Estimated by a model fitted to DFT

[surrogate r2SCAN+rVV10] Ce(111) on TiSi-ended Ti5Si3(0001) (Mn5Si3 structure) (remark: this method has passed no lab check, and failed one on pairs that react): reversible work per unit area to separate the interface into two free surfaces = 2.72 J m⁻²
[surrogate r2SCAN+rVV10] Na(110) on YB6(111) (calcium hexaboride structure) (remark: this method has passed no lab check, and failed one on pairs that react): reversible work per unit area to separate the interface into two free surfaces = 0.86 J m⁻²
[surrogate r2SCAN+rVV10] TiB2(10-11)/LiPd(10-11) stack: work per unit area to separate the interface into two free surfaces = 2.65 J m⁻²
[surrogate r2SCAN+rVV10] P21/m TiS3(001) on P4/nmm LiOH(001): work per unit area to separate the interface into two free surfaces = 0.2 J m⁻²